Machine-learning estimates, not calculations

1. wurtzite AlN (space group P63mc), C at a site normally held by Al paired with Ge substituting for Al at nearest-neighbour distance: ML-predicted HSE06 (remark: shallow levels aren't counted) ε(+2/+1) referenced to the valence band edge 3.46 eV
2. monoclinic hafnium oxide (space group P2₁/c, No. 14), vanadium interstitial adjacent to substitutional Na on the Hf site: estimated hybrid DFT (HSE06) (remark: shallow levels aren't counted) (3+/2+) level relative to the valence band maximum 0.03 eV
3. orthorhombic Si2N2O, complex of an extra, interstitial Fe atom and an extra, interstitial Si atom: ML-estimated HSE06 (remark: shallow levels aren't counted) ε(+1/0) − E_V 3.27 eV
4. β-Si3N4, Ga_Si substitutional defect as a nearest neighbour of the Se_N substitutional defect: ML-HSE06 (remark: shallow levels aren't counted) thermodynamic charge transition level (0/-2) from the valence band 5.23 eV